Surrogate-model predictions

compound	method	remark	result
Pb(111) on Si-ended CoSi(111) (FeSi structure)	estimated r2SCAN+rVV10	this method has passed no lab check, and failed one on pairs that react	work of interfacial separation per unit area 1.83 J/m^2
Mo5Ge3(110) (I4/mcm)/Cr3Si(100) (Pm-3n) stack	estimated r2SCAN+rVV10	-	interface separation energy 3.96 J/m^2
Lu(10-10) (P6_3/mmc)/NaYS2(0001) (R-3m) stack	estimated r2SCAN+rVV10	this method failed a lab check: work of separation	interface separation energy 0.85 J/m^2
Fm-3m Rh2P(111) on Pnma NiSi(001)	estimated r2SCAN+rVV10	-	interface separation energy 2.97 J/m^2